Machine-learning estimates, not calculations

The C_Hf-F_i complex in baddeleyite-type HfO2 was studied in surrogate HSE06, where its defect-pair binding energy for C_Hf(+1) + F_i(0) → C_Hf–F_i(+1) equals 1.25 eV.